Machine-learning estimates for known or invented materials.

[ML-r2SCAN+rVV10] ZrNCl monolayer supported on graphite: unrelaxed W_sep = 0.29 J m⁻²
[ML-HSE06] AgIrBr6 (C2/m, No. 12): predicted band gap = 0.31 eV